Estimates, from a fitted model

Table. ML-estimated band gap [electronvolts].
Sr4Ta3Zn8N13 | 2.22
MgGe0.4Si0.6P2 | 2.09
MoInLa3S7 | 1.64
YC0.2IO0.8 | 3.25
Sc2Ba3As6H6O18 | 4.53
Tl2EuP2S7 | 2.23
NaYbSe1.8S0.2 | 1.90
ZnK2O2 | 3.73
Ga3SbSe3 | 1.34
Al0.09Ga0.91As | 1.52
Ag0.25Tl0.75LaTe2O6 | 3.20
DyPrSe3 | 1.57
Rb2Ge2Hg3Se8 | 2.02
In0.3Ga1.7HgSe4 | 1.88
Cu0.55Li0.04Ag0.36InTe2 | 0.92
InBeSr2SbP2 | 0.92
Cs0.85Rb0.15HoCdTe3 | 1.76
La2PrIO4 | 4.20
Sn3Ag6CrTl8O16 | 1.99
RbAg1.6Li0.4SbS4 | 2.10
tetragonal NiGa0.8Al0.2Te2 (I-42d, No. 122) | 0.70
RbEuPSe4 | 1.93
Ga2Cr2Al2O9 | 3.67
rhombohedral GdRbO3 (R-3, No. 148) | 3.73